Machine-learning estimates, not calculations

MAX-phase Zr2InN (0001)/hexagonal BaAgSb (0001) interface
functional: surrogate r2SCAN+rVV10
remark: this method failed a lab check: work of separation
separation work: 0.77 J/m2

rhombohedral bismuth (01-12)/cubic lanthanum monosulfide (100) interface
functional: surrogate r2SCAN+rVV10
separation work: 1.21 J/m2

tetragonal Ta2Ni (110)/cubic LaPd3 (110) interface
functional: surrogate r2SCAN+rVV10
separation work: 4.22 J/m2

cubic cobalt disilicide (110)/CsCl-type TiRe (100) interface
functional: surrogate r2SCAN+rVV10
separation work: 4.99 J/m2

tetragonal Zr3Te (101)/tetragonal Ba2ZnN2 (110) interface
functional: surrogate r2SCAN+rVV10
remark: this method failed a lab check: work of separation
separation work: 1.72 J/m2

interface between platinum (111) and trigonal boria-type boron oxide (01−11)
functional: surrogate r2SCAN+rVV10
remark: this method failed a lab check: a work of adhesion's change between two substrates
ideal work of separation (W_sep): 0.4 J/m2

tetragonal NbPd3 (001)/cubic LuRh2 (100) interface
functional: surrogate r2SCAN+rVV10
separation work: 4.52 J/m2

face-centered cubic palladium (111)/high-temperature barium metasilicate (001) interface
functional: surrogate r2SCAN+rVV10
remark: this method failed a lab check: work of separation
separation work: 0.92 J/m2

cubic titanium nitride (100)/cubic scandium monosulfide (100) interface
functional: surrogate r2SCAN+rVV10
separation work: 0.79 J/m2

orthorhombic scandium monogermanide (010)/cubic dititanium carbide (100) interface
functional: surrogate r2SCAN+rVV10
separation work: 2.25 J/m2

P63/mmc Ti2AlN(0001) on Pm-3m Rb3AuO(110)
functional: surrogate r2SCAN+rVV10
remark: this method failed a lab check: work of separation
separation work: 1.05 J/m2

interface between CuPd (110) and MoN-terminated δ-MoN-type molybdenum mononitride (11−20)
functional: surrogate r2SCAN+rVV10
remark: this method has passed no lab check, and failed one on pairs that react
ideal work of separation (W_sep): 3.24 J/m2

hexagonal vanadium aluminum carbide (10-10)/cubic germanium telluride (100) interface
functional: surrogate r2SCAN+rVV10
remark: this method failed a lab check: work of separation
separation work: 1.14 J/m2

hexagonal SrAg5 (0001)/cubic lanthanum tristannide (111) interface
functional: surrogate r2SCAN+rVV10
separation work: 1.66 J/m2

cubic iron (111)/cubic cobalt monosilicide (111) interface
functional: surrogate r2SCAN+rVV10
separation work: 3.74 J/m2

body-centered cubic niobium (110)/rhombohedral yttrium oxyfluoride (0001) interface
functional: surrogate r2SCAN+rVV10
remark: this method failed a lab check: work of separation
separation work: 0.62 J/m2

W5Si3-type pentavanadium trisilicide (110)/MgCu2-type HfMo2 (110) interface
functional: surrogate r2SCAN+rVV10
separation work: 4.78 J/m2

interface between strontium (111) and orthorhombic perovskite-type lanthanum gallate (120)
functional: surrogate r2SCAN+rVV10
remark: this method failed a lab check: a work of adhesion's change between two substrates
ideal work of separation (W_sep): 1.49 J/m2

tetragonal zirconium trialuminide (001)/hexagonal SrPd5 (0001) interface
functional: surrogate r2SCAN+rVV10
separation work: 4.94 J/m2

tetragonal tantalum dioxide (101)/hexagonal chromium aluminum carbide (0001) interface
functional: surrogate r2SCAN+rVV10
separation work: 4 J/m2

P63/mmc V2GaC(0001) on Fm-3m Co(110)
functional: surrogate r2SCAN+rVV10
separation work: 5.39 J/m2

bct indium (101)/tetragonal BST50 (100) [perovskite (110)] interface
functional: surrogate r2SCAN+rVV10
remark: this method failed a lab check: work of separation
separation work: 0.76 J/m2

hexagonal niobium diboride (11-20)/corundum-type chromia (01-12) interface
functional: surrogate r2SCAN+rVV10
remark: this method failed a lab check: work of separation
separation work: 2.01 J/m2

interface between gallium (010) and rutile-type tin dioxide (100)
functional: surrogate r2SCAN+rVV10
remark: this method failed a lab check: a work of adhesion's change between two substrates
ideal work of separation (W_sep): 1.69 J/m2

hexagonal BaAg5 (0001)/face-centered cubic aluminum (111) interface
functional: surrogate r2SCAN+rVV10
separation work: 1.88 J/m2

cubic iridium (110)/orthorhombic Rb2P3 (001) interface
functional: surrogate r2SCAN+rVV10
remark: this method failed a lab check: work of separation
separation work: 0.78 J/m2

ζ-Fe2N-type ditungsten carbide (010)/CsCl-type ErMg (110) interface
functional: surrogate r2SCAN+rVV10
separation work: 3.92 J/m2

hexagonal Ti2AlC (0001)/tetragonal Ta3B2 (111) interface
functional: surrogate r2SCAN+rVV10
separation work: 4.78 J/m2

cubic iron (100)/orthorhombic hafnium pentatelluride (010) interface
functional: surrogate r2SCAN+rVV10
separation work: 1.31 J/m2

tetragonal dihafnium silicide (101)/tetragonal CoPt (001) interface
functional: surrogate r2SCAN+rVV10
separation work: 4.61 J/m2

γ-Ni (111)/δ-TaNi3 (001) interface
functional: surrogate r2SCAN+rVV10
separation work: 4.75 J/m2

interface between lanthanum (111) and ruthenium diboride-type ruthenium diboride (210)
functional: surrogate r2SCAN+rVV10
remark: this method has passed no lab check, and failed one on pairs that react
ideal work of separation (W_sep): 3.03 J/m2